Estimated by a model fitted to DFT

crystal  theory  remark  work of separation [J/m²]
Heusler Co2MnGe(110) grown on orthorhombic Sr2PdO3(001)  ML-r2SCAN+rVV10  this method failed a lab check: work of separation  1.3
orthorhombic Cu3Sn(021) grown on orthorhombic Pd7Se4(110)  ML-r2SCAN+rVV10  -  2.2
orthorhombic AlGaN2(100) [wurtzite (11-20)] grown on HfO2(010) [Pbca]  ML-r2SCAN+rVV10  -  4.8
orthorhombic Ir3Si4(100) grown on orthorhombic OsP2(010)  ML-r2SCAN+rVV10  this method failed a lab check: work of separation  2.5